Surrogate-model predictions for materials that may not exist (not first-principles results).

When double-layer NiMn2Ge4 is calculated with ML-r2SCAN+rVV10 (remark: this method failed a lab check), the work of separation is 0.434 J/m².
When Tl3Mn2As2 (I4/mmm, #139) is calculated with ML-r2SCAN meta-GGA, the estimated band gap is 0.00 eV.
When the junction between LaAl0.5Sc0.5O3 and sodium antimonate, (001) orientation, at the in-plane lattice constant of GdScO3 is calculated with an ML model of a dielectric-dependent hybrid with spin–orbit coupling (remark: this method failed a lab check), the electron barrier from the first layer into the second is -3.88 eV.
When ZnSe0.9375Te0.0625/Hg0.4375Zn0.5625S0.4375Se0.4375Te0.125 on GaAs(001) is calculated with ML-HSE06 with spin–orbit coupling (remark: this method failed a lab check), the electron barrier from the first layer into the second is -0.96 eV.
When ZnCa6Si2 (Immm, #71) is calculated with ML-r2SCAN, quasi-harmonic to first order, the mean linear thermal expansion at 300 K by r2SCAN is 16.3 10⁻⁶/K.
We ran ML-DD-RSH-CAM on H_i in Pa2U3Th2Ho18O45 (P2_1, #4) (remark: further charges may be stable; 4f levels left out) and found that its transition level above valence band (0/-1) is 4.20 eV.
We ran ML-r2SCAN+rVV10 on a (001)-oriented ordered ZrTe1.5S1.5 surface (Pm, #6) and found that its work function is 4.94 eV.
We ran ML-HSE06 with spin–orbit coupling on Al0.1875Ga0.8125As/In0.6875Al0.3125As on AlP0.625Sb0.375(001) (remark: this method failed a lab check) and found that its hole barrier from the first layer into the second is -0.06 eV.
We ran ML-HSE06 hybrid DFT on CaBaSi (F-43m, #216) and found that its estimated band gap is 0.78 eV.
We ran ML-r2SCAN with HSE06's shift on amorphous Hf56Al44 oxynitride with 11% N (remark: a learned potential made the glass; this method failed a lab check) and found that its estimated Tauc gap is 4.60 eV.
We ran ML-r2SCAN+rVV10 on Ag2Ga7Er14SeS7 (R-3, #148) and found that its shear modulus is 47.4 GPa.
When C on O's site in Li8PbO6 (R-3) is calculated with ML-HSE06 hybrid DFT (remark: further charges may be stable), the transition level above valence band (0/-1) is 3.22 eV.
We ran ML-DFT (PBEsol) on a (116)-oriented Zr2Sb surface (I4/mmm, #139) and found that its work function is 3.78 eV.
When a (221)-oriented RuNb2B2 surface (Pnnm, #58) is calculated with ML-r2SCAN meta-GGA, the work function is 4.43 eV.
We ran ML-r2SCAN+U on CoNaAs2O6F2 (C2/c, #15) and found that its shear modulus is 36.6 GPa.
We ran ML-r2SCAN meta-GGA on Co3AgO6 (Cmcm, #63) and found that its bulk modulus is 91 GPa.
When a (10-11)-oriented Y2K2S3 surface (R-3m, #166) is calculated with ML-r2SCAN meta-GGA, the work function is 2.44 eV.
We ran ML-r2SCAN meta-GGA on neutral V_Ga in Ba3Ge2Ga6O16 (P-1, #2) (gallium-rich environment) and found that its formation energy is 8.55 eV.
When N_O in ordered Ba0.75Sr0.25O (Cmmm, #65) is calculated with ML-r2SCAN with HSE06 band edges (remark: further charges may be stable), the transition level above valence band (+1/0) is 1.01 eV.
When amorphous B56Al44 oxynitride with 32% N is calculated with ML-r2SCAN with HSE06's shift (remark: a learned potential made the glass; this method failed a lab check), the estimated Tauc gap is 5.26 eV.
When Sb vacancy in BeGa4Sb4Te (R3m) is calculated with ML-HSE06 hybrid DFT (remark: further charges may be stable), the transition level above valence band (+1/0) is 0.12 eV.
When GaCuBi5O10 (Ibam) is calculated with ML-HSE06 hybrid DFT, the electronic permittivity is 5.22.
We ran ML-r2SCAN+rVV10 with HSE06 band edges on an arsenic(01-12) contact to 1L WSi2N4 (remark: this method failed a lab check) and found that its electron barrier is 1.42 eV.
When the (11-1) surface of PrIn7AgBi7Se23 (C2/c) (from the bulk band edges) is calculated with ML-r2SCAN meta-GGA (remark: 4f levels left out), the ionization energy is 5.50 eV.
We ran ML-r2SCAN on a learned potential's paths on Ga migration by the interstitial mechanism in GaAlSb2 (R3m) (charge: 3, path: the easiest) and found that its migration barrier is 0.69 eV.
We ran ML-HSE06 hybrid DFT on a-Te62Ge34Ga4 (remark: a learned potential made the glass) and found that its estimated gap without tail states is 1.22 eV.
We ran ML-r2SCAN meta-GGA on the iridium oxide/AlGaSb2(110) contact and found that its interface energy is -4.56 J/m².
When HfMnCa2O6 (P2_1/c, #14) is calculated with ML-r2SCAN meta-GGA (remark: without LO-TO splitting), the highest zone-center phonon is 784 cm⁻¹.
When a Ga2AsSb channel with an a-TaO2.14N0.24 dielectric is calculated with ML-r2SCAN with hybrid band edges (remark: a learned potential made the glass; this method failed a lab check), the electron barrier is 1.39 eV.
When VNb9O25 (I-4, #82) is calculated with ML-r2SCAN meta-GGA, the static dielectric constant is 57.2.
When Ca2MnSiN4 (Pnma) is calculated with ML-r2SCAN meta-GGA, the shear modulus is 64 GPa.
We ran ML-HSE06 hybrid DFT on RuGd16Ti6MgO48 (P-31m, #162) and found that its estimated band gap is 1.86 eV.